Machine-learning estimates, not calculations

| compound | space group | case | functional | remark | result |
|---|---|---|---|---|---|
| 4H-SiC | P63mc | Ge on C's site next to a vacancy of C | ML-HSE06 | shallow levels aren't counted | transition level above valence band (-1/-2) 2.73 eV |
| wurtzite AlN | P63mc | C on N's site next to interstitial Cr | surrogate HSE06 | shallow levels aren't counted | transition level above valence band (+3/+2) 0.14 eV |
| zinc-blende SiGe | F-43m | B_Si-Be_i pair, ordered alloy structure | estimated HSE06 | shallow levels aren't counted | transition level above valence band (+1/-1) 0.72 eV |
| alpha-alumina | - | Cu_i-Fe_i pair | ML-HSE06 | shallow levels aren't counted | transition level above valence band (+1/-1) 7.06 eV |
| ceria (CeO2) | Fm-3m | Ag on Ce's site next to As on Ce's site | ML-predicted HSE06 | shallow levels aren't counted | transition level above valence band (0/-1) 1.27 eV |
| monoclinic hafnium oxide | P2_1/c | Ba_Hf-v_Hf pair | ML-estimated HSE06 | shallow levels aren't counted | transition level above valence band (-2/-4) 2.4 eV |
| cubic scandium oxide | Ia-3 | F_O-Sb_Sc pair | ML-estimated HSE06 | shallow levels aren't counted | transition level above valence band (+1/-1) 4.69 eV |
| zinc-blende GaAs | F-43m | O on As's site next to W on Ga's site | ML-HSE06 | shallow levels aren't counted | transition level above valence band (+1/0) 0.74 eV |
| disilicon dinitride oxide | Cmc2_1 | C_N-In_Si pair | surrogate HSE06 | shallow levels aren't counted | transition level above valence band (+1/0) 0.48 eV |
| 2H-molybdenum disulfide | P6_3/mmc | Al_Mo-Ge_Mo pair | ML-estimated HSE06 | shallow levels aren't counted | transition level above valence band (-1/-2) 0.43 eV |
| rutile (titanium dioxide) | - | Sn_Ti-F_i pair | ML-HSE06 | shallow levels aren't counted | transition level above valence band (0/-1) 0.67 eV |
| β-Si3N4 | P63/m | Al on Si's site next to Ba on Si's site | ML-estimated HSE06 | shallow levels aren't counted | transition level above valence band (+1/0) 0.71 eV |
| IGZO | P2/m | La_In-Te_O pair, ordered alloy structure | surrogate HSE06 | shallow levels aren't counted | transition level above valence band (+2/0) 1.3 eV |
| α-quartz silica | P3_221 | Sr_Si-Y_Si pair | surrogate HSE06 | shallow levels aren't counted | transition level above valence band (-1/-2) 3.82 eV |
| diamond cubic silicon | Fd-3m | Pt_Si-Cu_i pair | ML-predicted HSE06 | shallow levels aren't counted | transition level above valence band (+1/0) 0.47 eV |
| α-SnO | P4/nmm | Ga on Sn's site next to Ti on Sn's site | estimated HSE06 | shallow levels aren't counted | transition level above valence band (0/-1) 0.23 eV |
| monoclinic zirconia | P2_1/c | Ag_Zr-Ti_Zr pair | surrogate HSE06 | shallow levels aren't counted | transition level above valence band (-3/-4) 4.45 eV |
| cubic Y2O3 | Ia-3 | Mn on Y's site next to interstitial vanadium (V, which isn't a vacancy) | ML-HSE06 | shallow levels aren't counted | transition level above valence band (+3/+2) 1.53 eV |
| hexagonal La2O3 | P-3m1 | Be on La's site next to Mn on La's site | ML-estimated HSE06 | shallow levels aren't counted | transition level above valence band (-4/-5) 5.28 eV |
| zinc-blende GaP | F-43m | Mo on Ga's site next to Sr on Ga's site | ML-HSE06 | shallow levels aren't counted | transition level above valence band (-1/-2) 2.1 eV |
| rutile SnO2 | P42/mnm | Be on Sn's site next to Hf on Sn's site | surrogate HSE06 | shallow levels aren't counted | transition level above valence band (0/-1) 1.13 eV |
| HfZrO4 | Pc | C on Hf's site next to La on Zr's site, an ordered alloy | ML-predicted HSE06 | shallow levels aren't counted | transition level above valence band (-3/-5) 5.08 eV |
| α-calcium fluoride | - | O_F-Sr_Ca pair | ML-estimated HSE06 | shallow levels aren't counted | transition level above valence band (+1/0) 2.27 eV |
| wurtzite zinc oxide | - | Se_O-v_Zn pair | ML-estimated HSE06 | shallow levels aren't counted | transition level above valence band (0/-1) 1.79 eV |